At the ML-r2SCAN with HSE06 band edges level, a $\mathrm{Si_{P}}$ center in RuTaP (F$\bar{4}$3m, cubic) (at the defect's most favorable μ limit) (remark: further charges may be stable) shows a defect formation energy E^f for a mid-gap Fermi level of 0.50 eV.

At the ML-HSE06 level, a $\mathrm{Zr_{Mg}}$ center in Al$_{2}$MgO$_{4}$ (Pnma, orthorhombic) (remark: further charges may be stable) shows a (-1/0) charge transition level above the VBM of 6.90 eV.

According to ML-r2SCAN with HSE06 band edges, a $\mathrm{V_{In}}$ center in In$_{4}$Al$_{7}$BO$_{18}$ (I4$_{1}$/a, tetragonal) (at the defect's most favorable μ limit) (remark: further charges may be stable) has a defect formation energy E^f for a mid-gap Fermi level of 4.09 eV.

According to ML-HSE06 on a learned potential's paths, migration of the Mg vacancy in Nb$_{8}$Mg$_{2}$O$_{21}$ (C2/m, monoclinic) (ion charge: 1, path: the easiest) has a migration energy of 1.69 eV.

At the ML-r2SCAN level, CoMg$_{2}$CuN$_{2}$ (R3, rhombohedral) shows an ω$_{p}$ of 1.14 eV.

At the ML-r2SCAN+rVV10 level, IrNaSe$_{2}$ (R$\bar{3}$m, rhombohedral) shows a K$_{0}$ of 68 GPa.

According to ML-r2SCAN, RbBiS$_{4}$C$_{4}$N$_{4}$(101) surface (P2$_{1}$2$_{1}$2, orthorhombic) (from the bulk band edges) has a VBM depth below vacuum of 6.27 eV.

According to ML-r2SCAN, the NiSi$_{2}$/β-Ga$_{2}$O$_{3}$ (100) interface has an interface energy E$_{int}$ of 0.50 J/m².